| formula | symmetry | method | predicted bandgap [eV] |
|---|---|---|---|
| PtBr2Cl3 | P1 | ML-GW (G0W0@HSE06) | 2.09 |
| BaPb2As2 | R-3m | ML-HSE06 | 0.16 |
| HgLiKS2 | Cm | ML-HSE06 | 2.38 |
| Y10Bi5FeO24 | P-1 | ML-HSE06+D3 | 3.34 |
| MgPbF6 | R-3 | ML-HSE06 | 5.42 |
| Sr9La2YF27 | Pm-3m | ML-HSE06 | 8.79 |
| TiBaAs2 | R3m | ML-HSE06 | 0.00 |
| RbAsBrF3 | P-1 | ML-HSE06 | 5.27 |
| Al2Ca2S5 | P-3m1 | ML-HSE06 | 2.44 |
| VBi2O5 | C2/c | ML-HSE06 | 2.42 |
| W2YCsO8 | P2/c | ML-HSE06 | 5.19 |
| Sn3Ag9AsSe3S10 | C2 | ML-DD-r2SCANH with spin-orbit coupling | 1.21 |
| Ba3Br2F4 | I4/mmm | ML-HSE06 | 6.43 |
| In3AsSe3 | Cm | ML-HSE06 | 0.89 |
| In2MnF6 | Imma | ML-HSE06 | 3.34 |
| Au3Ir5Nb5Mg2Sb2 | C2/c | ML-HSE06 | 0.00 |
| YNa2RbI6 | Pmm2 | ML-HSE06 | 4.18 |
| Rh2HfCa | P4/mmm | ML-HSE06 | 0.00 |
| SrZn2B3Pt20 | P4/mmm | ML-HSE06 | 0.00 |
| NaIn2SiAg3F14 | P212121 | ML-HSE06 | 3.62 |
| HgCu3Al3S7 | I-4m2 | ML-HSE06 | 1.97 |
| ordered Ca0.5Sr0.5O | I41/amd | an ML model of an optimally tuned hybrid with spin-orbit coupling | 6.16 |
| ThCaGeTe | P4/mmm | ML-HSE06 | 0.00 |
| Ca3Ga2GeSe5S2 | P-3m1 | ML-DD-r2SCANH with spin-orbit coupling | 1.46 |
| NaMn3Cl8 | R-3m | ML-HSE06 | 0.00 |
| Ti3O5B | P2/m | ML-HSE06 | 0.93 |
| Ba2Sr4Si3Rh2O17 | I4/m | ML-HSE06 | 1.28 |
| NaRhGeO4 | Imma | ML-HSE06 | 3.44 |
| Mn13Li8O32 | R32 | ML-HSE06 | 0.16 |
| KY3O10Sc2 | C2/m | ML-HSE06 | 5.20 |
| ReCs2Br6 | P4/n | ML-HSE06 | 2.70 |
| Nb8B8O31S | Cm | an ML model of an optimally tuned hybrid | 3.18 |